bilayer Sn2Bi2S5
functional: ML-r2SCAN+rVV10
remark: this method failed a lab check
work of separation: 0.293 J/m²

Rb3K3MgBr8 (No. 62)
functional: ML-HSE
predicted band gap: 5.20 eV

SrYAgS3 (No. 12)
functional: ML-r²SCAN
remark: without LO-TO splitting
top optical phonon: 294 cm-1

melt-quenched amorphous Si14.7Ta13.6La5.8O53.4N12.5
functional: ML-r²SCAN
remark: a learned potential made the glass
formation energy: -2.68 eV/atom

Ba4BiSbRu2O12 (No. 8)
functional: ML-r²SCAN
mean electron mass: 6.5 m_e

Np2Pt2In (No. 127)
functional: ML-r²SCAN
plasma frequency: 2.38 eV

La5Mg4Sn (No. 123)
functional: ML-r²SCAN
shear modulus: 20.6 GPa

NaHf7Br7N10 (No. 2)
functional: ML-r2SCAN and r2SCAN+rVV10
static permittivity: 11.5

amorphous B61Ta25Ti14
functional: ML-r²SCAN
remark: a learned potential made the glass; the modulus is about 15% above a fully relaxed glass's
Young's modulus: 286 GPa

AgBi2TaMo2O10 (No. 2)
functional: ML-DD-r2SCANH with spin-orbit coupling
predicted band gap: 1.39 eV

Bi2O2S(021) [Pnnm]/AlInP2(001) [P-4m2] [zincblende (100)] stack
functional: ML-r2SCAN+rVV10 with HSE06 band edges
valence offset (film less substrate): -0.77 eV

CePt (No. 63), Pt diffusion via vacancies, path: the easiest
functional: ML-r2SCAN on a learned potential's paths
migration barrier: 1.03 eV